# Neural-network predictions for materials that may not exist (not first-principles results)

When S3 Sn1 Ti1 (010) in No. 62 (from the bulk band edges) is calculated with ML-r2SCAN+rVV10, the VBM depth below vacuum is 5.1 eV.
When Fe2 O6 Sr1 in No. 14 is calculated with ML-HSE06, the ε∞ is 7.1.
We ran ML-r2SCAN+rVV10 on hexagonal Ru(0001)/triclinic Nb2Se9(001) (remark: this method failed a lab check) and found that its work of separation is 2.5 J/m².
We ran ML-r2SCAN+D3 on amorphous Te0.44Ge0.43Ga0.13 (remark: a learned potential made the glass) and found that its energy of formation (E_form) is 0.0 eV per atom.
We ran ML-r2SCAN on a neutral Hf vacancy in AgHf2S4 in Fd-3m (Hf-rich) and found that its E_form is 2.6 eV.
When bilayer NbTa2Te3 is calculated with ML-r2SCAN+rVV10 (remark: this method failed a lab check), the work of separation is 0.40 J/m².
When Ge2SiS6 in Ibam is calculated with ML-r2SCAN+rVV10, the low-frequency dielectric constant is 7.
We ran ML-r2SCAN on ordered Sr2.4Ca3.6HfO8 in No. 225 and found that its mh* is 3.1 m_0.
When ScCuRu5 in Cm is calculated with ML-r2SCAN, the bulk resistivity at room temperature is 44 micro-ohm cm.
When Ba2BiNbO6 in P-1 is calculated with ML-r2SCAN, the mh* is 0.6 m_0.
We ran ML-DD-r2SCANH with spin-orbit coupling on Ge1 O6 Sb1 Tl1 in No. 149 and found that its predicted band-gap energy is 2.8 eV.
When the Al2S3 homobilayer is calculated with ML-r2SCAN+rVV10 (remark: this method failed a lab check), the work of separation is 0.32 J/m².